ML-r²SCAN+rVV10 predicts that the (001) surface of Nd2SnC (space group P4/nmm) has a tensile surface stress τ averaged over in-plane directions of 1.06 N/m.
ML-r²SCAN predicts that the (101) surface of TiGa (space group P4/mmm) has a tensile surface stress τ averaged over in-plane directions of 2.11 N/m.
ML-r²SCAN+U predicts that the (111) facet of Ra<sub>2</sub>NiRhO<sub>6</sub> (space group Fm-3m) has a tensile surface stress τ averaged over in-plane directions of -0.55 N/m.
ML-r²SCAN predicts that the (1-10) surface of Mo13O33 (space group P1) has a tensile surface stress τ averaged over in-plane directions of 0.06 N/m.
ML-r²SCAN predicts that the (111) facet of Sr<sub>5</sub>Mg<sub>3</sub>Ga<sub>10</sub>Ag<sub>2</sub>Pt<sub>10</sub> (space group Cmmm) has a tensile surface stress τ averaged over in-plane directions of 0.84 N/m.
ML-r²SCAN predicts that the (100) surface of CaTiO3 (space group Pm-3m) has a tensile surface stress τ averaged over in-plane directions of 1.74 N/m.
ML-r²SCAN gives the (11-1) facet of BaGa<sub>4</sub>O<sub>7</sub> (space group C2/c) a tensile surface stress τ averaged over in-plane directions of -0.02 N/m.
ML-r²SCAN gives the (20-1) facet of CeIrAu (space group C2/m) a tensile surface stress τ averaged over in-plane directions of 1.49 N/m.
ML-r²SCAN gives the (101) facet of SrCaZn<sub>4</sub>Ga<sub>4</sub> (space group P-42m) a tensile surface stress τ averaged over in-plane directions of 0.67 N/m.
ML-r²SCAN gives the (010) facet of C<sub>6</sub>H<sub>8</sub>N<sub>2</sub>O<sub>4</sub> (space group P2<sub>1</sub>/c) a tensile surface stress τ averaged over in-plane directions of 0.08 N/m.
ML-r²SCAN predicts that the (211) facet of Ba<sub>2</sub>PtO<sub>3</sub> (space group Immm) has a tensile surface stress τ averaged over in-plane directions of 1.02 N/m.
ML-r²SCAN gives the (11-1) surface of InTiO4 (space group P2/c) a tensile surface stress τ averaged over in-plane directions of 2.07 N/m.
ML-r²SCAN gives the (001) facet of ZrAsSb (space group P4/nmm) a tensile surface stress τ averaged over in-plane directions of 1.61 N/m.
ML-r²SCAN+rVV10 gives the (10-1) surface of Sr2AlGeP (space group P21/m) a tensile surface stress τ averaged over in-plane directions of 0.25 N/m.
ML-r²SCAN gives the (110) surface of AgRh (space group Pm-3m) a tensile surface stress τ averaged over in-plane directions of 1.98 N/m.
ML-r²SCAN predicts that the (010) facet of Sr<sub>2</sub>Al<sub>2</sub>O<sub>5</sub> (space group Pbca) has a tensile surface stress τ averaged over in-plane directions of 0.04 N/m.
ML-r²SCAN gives the (10-10) facet of YAlRu<sub>3</sub> (space group P6<sub>3</sub>/mmc) a tensile surface stress τ averaged over in-plane directions of 2.23 N/m.
ML-r²SCAN+rVV10 gives the (211) facet of Cs<sub>2</sub>PbGe (space group I-42d) a tensile surface stress τ averaged over in-plane directions of 0.21 N/m.
ML-r²SCAN+rVV10 gives the (001) facet of RbNa<sub>2</sub>SbS<sub>4</sub> (space group I-42m) a tensile surface stress τ averaged over in-plane directions of 0.17 N/m.
ML-r²SCAN predicts that the (001) facet of LaNiRhAsP (space group P4/nmm) has a tensile surface stress τ averaged over in-plane directions of 1.72 N/m.
ML-r²SCAN+U predicts that the (110) facet of Tl<sub>2</sub>ScCl<sub>4</sub> (space group Pbam) has a tensile surface stress τ averaged over in-plane directions of 0.08 N/m.
ML-r²SCAN predicts that the (111) facet of W<sub>2</sub>MnSb (space group Fm-3m) has a tensile surface stress τ averaged over in-plane directions of 2.14 N/m.
ML-r²SCAN gives the (111) facet of RhH (space group Cccm) a tensile surface stress τ averaged over in-plane directions of 2.82 N/m.
ML-r²SCAN predicts that the (001) facet of Sr<sub>4</sub>CdO<sub>5</sub> (space group I4/m) has a tensile surface stress τ averaged over in-plane directions of 1.67 N/m.